Learned estimates of DFT results (not first-principles results).

ML-r2SCAN+rVV10 gives a film of CoGa(110) [Pm-3m] on LaCuO2(01-12) [R-3m] (remark: this method failed a lab check) a work of separation of 1.1 J/m².
ML-r2SCAN+rVV10 gives a film of TiN(100) [Fm-3m] on Ca2SnO4(111) [Pbam] (remark: this method failed a lab check) a work of separation of 1.4 J/m².
ML-r2SCAN+rVV10 gives a film of GeSe(001) [Pnma] on HgCdTe2(112) [P-4m2] [zincblende (110)], fit 2 (remark: this method failed a lab check) a work of separation of 0.3 J/m².
ML-r2SCAN+rVV10 gives a film of ZnCr2O4(111) [Fd-3m] on BeS(111)B [F-43m] (remark: this method failed a lab check) a work of separation of 2.0 J/m².